Estimates, from a fitted model

Columns: ML-estimated enthalpy of formation from the elements [eV/atom]; ML-estimated linear coefficient of thermal expansion [10⁻⁶/K]
Hg4H6O, -0.04, 29.9
Co6ErGe6, -0.36, 11.0
CaCo3I8, -0.64, 25.4
Cr5GeGa (space group Cmc21), -0.13, 13.3
CaFeSiO4F, -2.93, 9.0
Sr3Cs26O16, -1.44, 26.7
Sm3Mn3O5, -2.75, 11.5
CuSb, -0.03, 16.6
Eu3ZrH9Se2S9, -1.01, 15.4
K4Si2HgBr13, -1.34, 35.5
DyAg3I3Cl3, -1.14, 24.0
AgYF4, -3.32, 17.4
CsScF4, -3.89, 15.8
MnPt2, -0.41, 10.5
GeSb, -0.02, 17.1
NaV0.8P0.2O3, -2.45, 19.0
Yb4ZrRu3O14, -2.65, 7.4
Zn2Hg3Pt2F15, -1.77, 16.7
Er2As3S3O14F5, -2.15, 18.1
Sr3N2, -0.70, 15.6
Sc2GaBr9, -1.69, 23.6
Ga2Fe, -0.16, 17.6
Sm4Sc1.6Pr0.4O9, -3.84, 9.0
MnO4Sc2, -3.40, 6.6
RbTlCl2, -1.62, 33.5
Hg0.19Zn0.81Se, -0.72, 7.1
Tb4O3N2, -2.99, 8.7
CaH4F2O2, -2.07, 22.1
Sm4TiSn6O18, -2.72, 8.2
Li0.3Co0.7O, -1.54, 13.9
Au4Cd3O9, -0.61, 8.5
SIF, -0.67, 29.9